B3 Bi1 Nb2 O11 (I4_1/amd, #141)
functional: ML-r²SCAN
optical polarizability: 23.4 Å³ per formula unit

La3 Rh1 Si5 (Imma, #74)
functional: ML-r²SCAN
modulus of elasticity in tension: 135 GPa

Nb3 Ni3 Sn4 (I-43d, #220)
functional: ML-r²SCAN
volume-specific absorption cross-section σ_abs/V of a small sphere in H₂O (700–1350 nm): 3.44 μm²/μm³

La6Cu3Bi18O50 (I-4m2)
functional: ML-r²SCAN
spin polarisation at the Fermi level: -25 %

LaInGa (P-62m)
functional: ML-r²SCAN
ε2^inter(0.5 eV): 46

Cu12 Mg9 Rh3 Ru1 Sc4 Zn3 (P1, #1)
functional: ML-r²SCAN
A^U: 0.89

GeO (Pnma)
functional: ML-r²SCAN+rVV10
estimated volume deformation potential of the minimum direct band gap: 2.24 eV

Zr2Ti2Te3W3O24 (C2/c)
functional: ML-r²SCAN+U
estimated minimum direct energy gap: 2.88 eV